Estimates, from a fitted model

# ML-estimated volume per atom [Å³/atom]; ML-estimated fusion temperature [K]; ML-estimated formation energy [eV/at.]
BaBe<sub>2</sub>P<sub>2</sub>O<sub>8</sub>: 11.84 1600 -3.1
YbAlAu: 20.8 1400 -0.73
KH<sub>4</sub>C<sub>5</sub>SNO<sub>3</sub>: 11.87 550 -0.53
Ce3Al3Sn2S8Br10: 28.9 990 -1.6
Rb<sub>2</sub>Zn<sub>2</sub>SiW<sub>3</sub>O<sub>14</sub>: 15.26 1300 -2.3
BiS<sub>24</sub>I<sub>3</sub>: 28.0 490 -0.03
Sr<sub>2</sub>Te<sub>4</sub>H<sub>6</sub>O<sub>4</sub>F: 16.71 730 -1.3
Bi<sub>5</sub>ClO<sub>7</sub>: 18.20 1200 -1.3
Y<sub>6</sub>Fe<sub>2</sub>NiTe<sub>6</sub>: 26.1 1600 -1.1
Sr3(SO3)3H2O: 13.61 1100 -2.2
P<sub>2</sub>CoH<sub>12</sub>C<sub>6</sub>O<sub>14</sub>: 9.68 530 -1.1
LiC<sub>6</sub>N<sub>4</sub>O<sub>2</sub>: 12.42 500 -0.05
La<sub>2</sub>NiGaO<sub>6</sub>: 11.74 1900 -2.8
FeGe2NdO7: 12.46 1600 -2.3
CsNdV<sub>4</sub>O<sub>12</sub>: 15.80 1300 -2.7
Al<sub>8</sub>SiRh<sub>4</sub>: 14.57 1700 -0.80
RbC: 29.5 870 0.00
Cs2IrI4O2: 35.1 750 -1.1
Ag<sub>2</sub>F<sub>12</sub>Hf<sub>3</sub>O: 12.73 1100 -3.4
PrAgGe<sub>2</sub>: 21.0 1300 -0.60
CdHg(OCN)<sub>4</sub>: 14.76 620 -0.40
Pr<sub>3</sub>Ge<sub>2</sub>ClO<sub>8</sub>: 15.14 1900 -3.0
TlZnAsS<sub>3</sub>: 24.1 800 -0.50
ZnAlSbSe: 25.8 1400 -0.57
ZrTlZnF<sub>7</sub>: 14.72 960 -3.2
Sr<sub>3</sub>Ga<sub>2</sub>Ge<sub>3</sub>S<sub>12</sub> (space group #230): 23.7 1300 -1.2
Cd<sub>9</sub>Te<sub>5</sub>Ge<sub>6</sub>O<sub>30</sub>: 14.08 1300 -1.5
BaSrNb<sub>2</sub>O<sub>7</sub>: 14.23 1800 -3.2
Te<sub>2</sub>H<sub>2</sub>C<sub>9</sub>N<sub>2</sub>F<sub>2</sub>: 14.38 610 0.06
P<sub>2</sub>CdAs<sub>2</sub>O<sub>9</sub> (space group #62): 13.32 980 -1.9
Fe<sub>1.4</sub>Ni<sub>0.6</sub>GeO<sub>4</sub>: 10.53 1600 -1.7
Ag2CoSiS4: 20.1 1200 -0.53